# Estimates from a network trained on simulations for materials that may not exist

formula & space group & functional & predicted energy band gap [eV] \\
\hline
orthorhombic InZn$_{14}$Sn intermetallic & Amm2 & ML-r²SCAN & 0.00 \\